Machine-learning estimates, not calculations

Crystal	Method	Work of separation [J/m²]
BaSnO3(100) [Pm-3m] on Mg3NF3(100) [Pm-3m]	surrogate r2SCAN+rVV10	3.3